Estimated by a model fitted to DFT

| compound | symmetry | system | method | remark | trap level Et − Ev (0/-) [eV] |
|---|---|---|---|---|---|
| 4H-silicon carbide | P63mc, no. 186 | N interstitial complexed with a Ga dopant on a Si site | surrogate HSE | shallow levels aren't counted | 1.75 |